Estimated by a model fitted to DFT

Compound  Space group  Case  Theory  Remark  Result
polar orthorhombic HfO2  -  nearest-neighbour pair of substitutional Se on the O site and one F atom in place of a host O atom  ML-estimated HSE06  shallow levels aren't counted  +3/+1 ionization level above the VBM 1.6 eV
4H-SiC  -  P_Si-Li_i complex  surrogate HSE06  shallow levels aren't counted  position of the +2/0 level above the VBM 2.4 eV
2H-AlN  -  Ge substituting for Al paired with Se substituting for N  ML-predicted HSE06  -  binding energy (positive if they attract) (Ge_Al(+1) + Se_N(+1) → Ge_Al–Se_N(+2)) -0.58 eV
β-Ga2O3  -  Mo on Ga's site next to S on O's site  ML-HSE06  shallow levels aren't counted  +5/+3 ionization level above the VBM 0.88 eV
2H-WSe2  P63/mmc  Sn_W-Zr_W pair  ML-estimated HSE06  shallow levels aren't counted  transition level for -1/-2 relative to the VBM 0.56 eV
C  -  Bi interstitial in the +1 charge state, diamond-cubic  surrogate HSE06  -  migration barrier 5.5 eV
diamond-cubic Ge  Fd-3m  P on Ge's site next to Te on Ge's site  ML-HSE06  -  binding energy at E_F = the conduction band's bottom 0.33 eV
MgO  -  -1 state of Br on the O site paired with a O vacancy, rock-salt  estimated r2SCAN  -  kinetic barrier to long-range diffusion 4.94 eV
3C-GaP  -  nearest-neighbor pair of a Zr atom occupying a Ga site and a Br_P substitution  ML-HSE06  shallow levels aren't counted  +3/+2 level relative to the VBM 0.84 eV
quartz (SiO2)  P3221  Ge-on-Si substitution directly beside the Cd_Si substitutional defect  surrogate HSE06  -  binding energy for all-neutral constituents 0.27 eV
zinc-blende InP  -  As on In's site next to N on P's site  estimated HSE06  -  binding energy (attraction positive) for As_In(+1) + N_P(0) → As_In–N_P(+1) 0.28 eV
rhombohedral LiTaO3  -  I_O–V_O complex in charge state +1  estimated HSE06  -  migration barrier 3.68 eV
SiGe, ordered as zinc blende (the real alloy is random)  -  potassium interstitial beside an As_Si substitution  ML-predicted HSE06  -  fixed-charge binding energy (q = 0) 0.13 eV
ZnSe  -  Cr_i in charge state +1, zinc-blende  surrogate r2SCAN  -  long-range migration barrier 0.45 eV
wurtzite GaN  P63mc  Be on Ga's site next to W on Ga's site  surrogate HSE06  -  neutral-state association energy 3.09 eV
monoclinic ZrO2  -  Li at a Zr site next to a vacancy on the O site  estimated HSE06  -  energy released by the reaction Li_Zr(-3) + v_O(0) → Li_Zr–v_O(-3) 0.21 eV